# Properties predicted by machine learning (not calculations)

* Mn5Fe5Co5Si3Ni2 (space group No. 131): ML-PBEsol+SOC phonon-limited resistivity at 300 K 23.9 μΩ cm
* Ti4N3 (space group No. 12): ML-DFT (r2SCAN) phonon-limited resistivity at 300 K 39.9 μΩ cm